Machine-learning estimates, not calculations

C [#227], diffusion of the $\mathrm{Au_{C}}$-$\mathrm{V_{C}}$ complex, diamond-cubic, neutral charge state by ML-HSE06 hybrid DFT -> migration barrier 8.81 eV
SiC [#186], diffusion of the $\mathrm{Co_{C}}$-$\mathrm{V_{C}}$ complex, 4H, neutral charge state by estimated HSE06 hybrid DFT -> migration barrier 4.07 eV
Sc$_{2}$O$_{3}$ [#206], interstitial Cu ($\mathrm{Cu_{i}}$) diffusion, bixbyite, 2+ charge state by surrogate r2SCAN meta-GGA -> migration barrier 1.05 eV